Estimated by a model fitted to DFT

| Crystal | Symmetry | System | Method | Result |
|---|---|---|---|---|
| zinc-blende GaP | - | complex of As in place of one Ga atom and a Mn_Ga substitution | ML-estimated HSE06 | binding energy (positive if they attract) (As_Ga(0) + Mn_Ga(-2) → As_Ga–Mn_Ga(-2)) 0.19 eV |
| monoclinic HfO2 | - | nearest-neighbor pair of an extra, interstitial F atom and Nb replacing a Hf atom | ML-estimated HSE06 | stabilization energy of the pair in Nb_Hf(0) + F_i(-1) → Nb_Hf–F_i(-1) 0.14 eV |
| B4 ZnO | - | substitutional Zr on the Zn site and one P atom in place of a host O atom on neighbouring sites | ML-estimated HSE06 | complex binding energy with E_F at the conduction band's bottom 1.22 eV |
| α-Al2O3 | R-3c | nearest-neighbour pair of Br on the O sublattice and Mo on the Al sublattice | surrogate HSE06 | binding energy when E_F lies at the conduction band's bottom 1.66 eV |
| bixbyite In2O3 | - | 1NN complex of the Al-on-In substitution with S on the O sublattice | estimated HSE06 | complex binding energy for total charge 0 0.32 eV |
| rutile (TiO2) | - | F on O's site next to interstitial Li | ML-predicted HSE06 | binding energy (positive if they attract) (F_O(0) + Li_i(+1) → F_O–Li_i(+1)) -0.08 eV |
| crystalline InGaZnO4, with Ga and Zn ordered in rows | - | nearest-neighbour configuration of a single Zr atom replacing Ga and Sr substituting for Zn | ML-HSE06 | binding energy in the neutral charge state 0.12 eV |
| zinc-blende SiGe | F-43m | As_Ge substitution next to an Au atom occupying a Ge site, an ordered alloy | estimated HSE06 | binding energy with pair and constituents neutral 1.17 eV |
| zinc-blende ZnS | - | nearest-neighbour pair of interstitial Cu and P occupying one S site | surrogate HSE06 | binding energy for P_S(-1) + Cu_i(+1) → P_S–Cu_i(0) 0.96 eV |
| alpha-SnO | - | interstitial Li atom in the first coordination shell of the V_O defect | ML-estimated HSE06 | binding energy of the +1 complex 0.54 eV |
| monoclinic ZrO2 | P21/c | Cl_O-In_Zr complex | estimated HSE06 | energy gain upon Cl_O(+1) + In_Zr(-1) → Cl_O–In_Zr(0) 0.88 eV |
| zinc-blende AlAs | F-43m | 1NN complex of W occupying one Al site with N substituting for As | surrogate HSE06 | binding energy with pair and constituents neutral 0.65 eV |
| α-quartz SiO2 | - | C on O's site next to P on O's site | ML-predicted HSE06 | binding energy of the complex formed via C_O(0) + P_O(+1) → C_O–P_O(+1) 3.65 eV |
| β-Si3N4 | - | As occupying one N site with the Y-on-Si substitution as its nearest neighbour | estimated HSE06 | binding energy with pair and constituents neutral 1.37 eV |
| 3C-SiC | - | nearest-neighbour configuration of the Ti-on-Si substitution and a single Al atom replacing C | estimated HSE06 | binding energy for E_F pinned at mid-gap 0.58 eV |
| germanium | - | extra, interstitial lithium atom paired with interstitial lithium | ML-predicted HSE06 | binding energy of the complex formed via Li_i(+1) + Li_i(+1) → Li_i–Li_i(+2) -0.24 eV |
| wurtzite GaN | - | Y_Ga substitution beside C in place of one N atom | ML-predicted HSE06 | equilibrium binding energy at the conduction band's bottom -0.43 eV |
| zinc-blende GaAs | F-43m | O_As-Cl_i pair | ML-predicted HSE06 | binding energy (positive if they attract) (Fermi level at mid-gap) 1.66 eV |
| zinc-blende CdTe | F-43m | As-on-Te substitution as a nearest neighbour of substitutional O on the Te site | ML-estimated HSE06 | charge-conserving binding energy for As_Te(+1) + O_Te(0) → As_Te–O_Te(+1) 0.25 eV |
| bixbyite Sc2O3 | - | substitutional Hf on the Sc sublattice paired with a Sn atom occupying a Sc site | estimated HSE06 | neutral-state association energy 1.85 eV |
| bulk 2H-MoS2 | - | nearest-neighbour pair of the W-on-Mo substitution and the Si-on-Mo substitution | ML-HSE06 | energy released by the reaction Si_Mo(-1) + W_Mo(0) → Si_Mo–W_Mo(-1) -0.11 eV |
| β-Ga2O3 | C2/m | interstitial Li next to interstitial N | surrogate HSE06 | complex binding energy for total charge +2 -0.11 eV |
| HfZrO4 | Pc | Fe_i interstitial beside calcium at a zirconium site, an ordered alloy | ML-HSE06 | Fermi-level-dependent binding energy at mid-gap 0.8 eV |
| zinc-blende GaSb | F-43m | B on Ga's site next to Ca on Ga's site | ML-HSE06 | binding energy (Fermi level at the valence band's top) 0.19 eV |